Estimated by a model fitted to DFT

With ML-predicted HSE, we obtain for a complex of an Y dopant on a Si site and a P dopant on an O site in α-quartz SiO₂ (remark: shallow levels aren't counted) a (0/-1) defect level above the top of the valence band of 4.54 eV.
Calculations on Li on Y's site next to interstitial F in cubic Y2O3 in Ia-3 with estimated HSE (remark: shallow levels aren't counted) yield a (0/-1) defect level above the top of the valence band of 1.14 eV.
With ML-HSE, we obtain for a complex of a N interstitial defect and a Ga interstitial in β-Ga₂O₃ (remark: shallow levels aren't counted) a (+4/+2) defect level above the top of the valence band of 1.05 eV.
Calculations on Be on Ge's site next to a vacancy of Ge in zinc-blende SiGe in F-43m (an ordered alloy) with surrogate HSE (remark: shallow levels aren't counted) yield a (0/-1) defect level above the top of the valence band of 0.13 eV.